Rough figures, taken from calculations and perturbed at random

We ran approximate HSE06 on a vacancy of N next to interstitial H in h-BN [P63/mmc] and found that its pairing energy ((V_N-H_i) (q = +2) formed from V_N (q = +1) + H_i (q = +1), positive = bound) is 0.35 eV. We ran approximate HSE06 on Zn_Ga–Zn_Ga in monoclinic InGaZnO4 (IGZO) [P2/m] (ordered alloy) and found that its pairing energy ((Zn_Ga-Zn_Ga) (q = 0) formed from Zn_Ga (q = 0) + Zn_Ga (q = 0), positive = bound) is 0.26 eV. We ran approximate HSE06 on Ti_Zr–O_i in m-zirconium dioxide (remark: the host may rearrange around Ti_Zr–O_i(-3)) and found that its pairing energy (Fermi level at the conduction band minimum, positive = bound) is -0.23 eV. When C on O's site next to N on O's site in HfZrO4 [Pc] (an ordered alloy) is calculated with approximate HSE06 (remark: a level of C_O–N_O may be missing), the pairing energy ((C_O-N_O) (q = -3) formed from C_O (q = -2) + N_O (q = -1), positive = bound) is -0.4 eV. We ran approximate HSE06 on In_Sn–K_Sn in romarchite (stannous oxide) and found that its pairing energy ((In_Sn-K_Sn) (q = -2) formed from In_Sn (q = -1) + K_Sn (q = -1), positive = bound) is -0.2 eV. When Cd_Ga–Cd_Ga in GaP (gallium(III) phosphide) is calculated with approximate HSE06, the pairing energy ((Cd_Ga-Cd_Ga) (q = -2) formed from Cd_Ga (q = -1) + Cd_Ga (q = -1), positive = bound) is 0.22 eV. We ran approximate HSE06 on C on O's site next to In on Hf's site in monoclinic HfO2 [P21/c] and found that its pairing energy (neutral pair from neutral constituents, positive = bound) is 3.65 eV. When a vacancy of N next to a vacancy of Si in Si2N2O [Cmc21] is calculated with approximate HSE06 (remark: v_N–v_Si can rearrange into a lower defect; v_N(0) can rearrange into a lower defect; v_N can rearrange into a lower defect; v_Si can rearrange into a lower defect), the pairing energy (neutral pair from neutral constituents, positive = bound) is 4.89 eV. We ran approximate HSE06 on Zn_Ga–Zn_Ga in GaSb (gallium antimonide) and found that its pairing energy (neutral pair from neutral constituents, positive = bound) is -0.17 eV. We ran approximate HSE06 on Ti_Ga–V_Ga in monoclinic gallium(III) oxide (remark: v_Ga can rearrange into a lower defect) and found that its pairing energy ((Ti_Ga-V_Ga) (q = 0) formed from Ti_Ga (q = +1) + V_Ga (q = -1), positive = bound) is 0.85 eV. We ran approximate HSE06 on C_O–Cu_i in α-aluminum oxide [R-3c] (remark: the host may rearrange around C_O–Cu_i(-3); the host may rearrange around Cu_i(-1); a level of C_O–Cu_i may be missing) and found that its pairing energy ((C_O-Cu_i) (q = -3) formed from C_O (q = -2) + Cu_i (q = -1), positive = bound) is 0.62 eV. We ran approximate HSE06 on V_In–V_P in InP (indium(III) phosphide) (remark: v_In(0) can rearrange into a lower defect; the host may rearrange around v_In(0); v_In can rearrange into a lower defect) and found that its pairing energy (neutral pair from neutral constituents, positive = bound) is 3.09 eV. We ran approximate HSE06 on Si_Ge–V_O in tetragonal germania and found that its pairing energy ((Si_Ge-V_O) (q = 0) formed from Si_Ge (q = 0) + V_O (q = 0), positive = bound) is 0.11 eV. We ran approximate HSE06 on As on N's site next to Be on Ga's site in wurtzite GaN [P63mc] (remark: As_N–Be_Ga can rearrange into a lower defect) and found that its pairing energy ((As_N-Be_Ga) (q = 0) formed from As_N (q = 0) + Be_Ga (q = 0), positive = bound) is 1.41 eV. We ran approximate HSE06 on B_Si–B_Si in alpha-quartz silicon dioxide [P3221] and found that its pairing energy ((B_Si-B_Si) (q = -1) formed from B_Si (q = -1) + B_Si (q = 0), positive = bound) is 0.37 eV. When Al_Si–F_O in zircon (ZrSiO4) is calculated with approximate HSE06, the pairing energy ((Al_Si-F_O) (q = -1) formed from Al_Si (q = -1) + F_O (q = 0), positive = bound) is 0.84 eV. We ran approximate HSE06 on C_Si–In_Si in Si (silicon) and found that its pairing energy (Fermi level at the conduction band minimum, positive = bound) is 0.83 eV. When C_Si–V_Si in 4H-silicon carbide [P63mc] is calculated with approximate HSE06 (remark: C_Si–v_Si(+1) can rearrange into a lower defect; C_Si–v_Si can rearrange into a lower defect; v_Si can rearrange into a lower defect), the pairing energy ((C_Si-V_Si) (q = +1) formed from C_Si (q = 0) + V_Si (q = 0) + h⁺, positive = bound) is 0.46 eV. We ran approximate HSE06 on Si_Y–Zr_Y in cubic yttria and found that its pairing energy ((Si_Y-Zr_Y) (q = -2) formed from Si_Y (q = -1) + Zr_Y (q = -1), positive = bound) is 0.37 eV. When P_Si–Ti_Hf in hafnon (hafnium orthosilicate) is calculated with approximate HSE06, the pairing energy ((P_Si-Ti_Hf) (q = 0) formed from P_Si (q = +1) + Ti_Hf (q = -1), positive = bound) is 0.63 eV. We ran approximate HSE06 on Si_Ge–O_i in Ge (germanium) and found that its pairing energy ((Si_Ge-O_i) (q = 0) formed from Si_Ge (q = 0) + O_i (q = 0), positive = bound) is 1.03 eV. We ran approximate HSE06 on Ga on In's site next to Zr on In's site in bixbyite In2O3 [Ia-3] and found that its pairing energy (neutral pair from neutral constituents, positive = bound) is -0.39 eV. When As_Te–P_Te in CdTe (cadmium telluride) is calculated with approximate HSE06 (remark: the host may rearrange around As_Te(+1); the host may rearrange around P_Te(+1)), the pairing energy ((As_Te-P_Te) (q = +2) formed from As_Te (q = +1) + P_Te (q = +1), positive = bound) is 1 eV. When Cl_O–V_Zn in ZnO (zinc(II) oxide) is calculated with approximate HSE06, the pairing energy (Fermi level at the conduction band minimum, positive = bound) is 2.18 eV.